At the ML-DFT-r2SCAN level, Cr6GaSn2 [P-62c] shows a formation energy per atom of 0.1 eV atom⁻¹. According to ML-r2SCAN+U, SnMnO3 [R-3] has a mean linear CTE at room temperature of 8 ppm/K.